Properties predicted by machine learning for known or invented materials (not simulated directly)

trigonal SrRaH$_3$Br (P3m1)
functional: ML-r²SCAN shifted to the HSE06 gap
estimated absorption onset energy minus bandgap: 0.488 eV

C9H8F2O6 (P-1)
functional: ML-r²SCAN+rVV10 shifted to the HSE06 gap
estimated absorption onset energy minus bandgap: 0.057 eV

Fr3Rb9I4Br8 (P-3m1)
functional: ML-r²SCAN shifted to the HSE06 gap + SOC
estimated absorption onset energy minus bandgap: 0.133 eV

CsNaZnO2 (C2/c)
functional: ML-r²SCAN+rVV10 shifted to the HSE06 gap
estimated absorption onset energy minus bandgap: 0.104 eV